Properties predicted by machine learning for known or invented materials (not calculations):

[ML-r²SCAN+rVV10 and r²SCAN] cesium copper selenide (CsCu3Se2) in P-3m1, no. 164: electron Fröhlich coupling constant = 1.23
[ML-r²SCAN+rVV10 and r²SCAN] potassium scandium indium bromide (K3ScIn2Br12) in C2, no. 5: electron Fröhlich coupling constant = 4.8
[ML-r²SCAN+rVV10 and r²SCAN] zirconium selenide (ZrSe3) in Cmcm, no. 63: electron Fröhlich coupling constant = 0.46
[ML-DFT (r2SCAN)] scandium lanthanum oxide (ScLaO3) in P63/mmc, no. 194: electron Fröhlich coupling constant = 2.89
[ML-DFT (r2SCAN)] layered perovskite Na2La2Ti3O10: electron Fröhlich coupling constant = 3.10
[ML-r²SCAN+rVV10 and r²SCAN] aluminum indium phosphide (Al4In3P7) in I-4m2, no. 119: electron Fröhlich coupling constant = 0.307
[ML-r²SCAN+rVV10 and r²SCAN] Tl3Cd3Ag6Br10Cl5 in P21/c, no. 14: electron Fröhlich coupling constant = 3.18
[ML-DFT (r2SCAN)] Ir2InSbO7 in Fdd2: electron Fröhlich coupling constant = 1.27
[ML-DFT (r2SCAN)] Gd4Sc6Ge2S3O25 in P21/c, no. 14: electron Fröhlich coupling constant = 7.7
[ML-DFT (r2SCAN)] Tl8CdTe2SO8 in P213: electron Fröhlich coupling constant = 2.43
[ML-DFT (r2SCAN)] aluminum indium arsenide (AlIn2As3) in Pmma, no. 51: electron Fröhlich coupling constant = 0.106
[ML-DFT (r2SCAN)] radium hafnium oxide (Ra3Hf2O7) in I4/mmm, no. 139: electron Fröhlich coupling constant = 2.55